Predictions of a model fitted to DFT

[ML-r2SCAN] Zn2AsN3 (Cmc21): B0 = 170 GPa
[ML-r2SCAN] rhombohedral BiMg₂InO₆ (R3): average electron effective mass = 0.34 m_e
[ML-r2SCAN+D3] amorphous As–Sb–Se (37 at.% As, 6 at.% Sb and 57 at.% Se) (remark: a learned potential made the glass): formation energy = -0.04 eV atom⁻¹
[ML-r2SCAN] crystalline Ni3Ir on amorphous HfO2 (remark: a learned potential made the glass): unrelaxed work of separation = 1.59 J/m2
[ML-r2SCAN] tetragonal Fe₅Si₄AgPtW₅ (P4̄2m): shear modulus = 98 GPa
[ML-r2SCAN] rhombohedral As₂Mo₂O₁₁ (R3̄m): high-frequency dielectric constant = 4.22
[ML-r2SCAN] orthorhombic La₅InGa₂Rh₂ (Pnma): bare plasma frequency ωpl = 1.87 eV
[ML-r2SCAN] orthorhombic Rh₂MnSi₂ (Immm): bare plasma frequency ωpl = 3.63 eV
[ML-r2SCAN+rVV10] RbSb3S5 (P21/c): total (electronic + ionic) dielectric constant = 28.5
[ML-r2SCAN+rVV10] monoclinic Sc₅HfN₅ (C2/m): formation energy = -2.05 eV atom⁻¹
[ML-r2SCAN+rVV10] orthorhombic K₂CuNbSe₄ (Fddd) (remark: without LO-TO splitting): highest optical phonon frequency at Γ = 329 cm^-1
[ML-r2SCAN+U] monoclinic MgFe₃F₁₂ (C2/c): shear modulus = 33.4 GPa
[ML-r2SCAN] ReBr3 (R-3m), (10-11) surface: specific surface energy = 0.04 J/m2
[ML-r2SCAN+rVV10] tetragonal Zr₃IrSe₇ (P4mm): shear modulus = 27.2 GPa
[ML-r2SCAN+rVV10] monoclinic C₂H₅Ca₂N₅O₅S (P2₁/c): effective mass of holes = 10.8 m_e
[ML-HSE06] Fe(OH)Cl (P21/c): high-frequency dielectric constant = 3.19
[ML-r2SCAN+rVV10] Ag(111) on MgSiN2(100) (β-NaFeO2 structure) (remark: this method failed a lab check): ideal work of separation = 1.32 J/m2
[ML-r2SCAN+rVV10] amorphous La91Si5Al4 oxynitride with 17% N (remark: a learned potential made the glass): density ρ = 6.02 g/cc
[ML-r2SCAN] orthorhombic TaTi₆NbIr₄ (Cmmm): shear modulus = 99 GPa
[ML-r2SCAN+rVV10] tetragonal Zn₃Tc₃AsP₁₀ (P4₂mc): effective mass of holes = 0.72 m_e
[ML-r2SCAN on a learned potential's paths] Mg2AlSi (P21/m), Mg migration by the vacancy mechanism, path: the easiest: migration energy barrier = 0.53 eV
[ML-G0W0 with spin-orbit coupling] trigonal Ra₃Al₃NbSi₂O₁₄ (P321): predicted band gap Eg = 6.43 eV
[ML-r2SCAN] amorphous Ti–Ge–Si (24 at.% Ti, 71 at.% Ge and 5 at.% Si) (remark: a learned potential made the glass): formation energy = 0.01 eV atom⁻¹
[ML-r2SCAN with HSE06 band edges] Pt3Zn on CdSe(0001) (remark: this method failed a lab check): Schottky barrier to the conduction band = 0.06 eV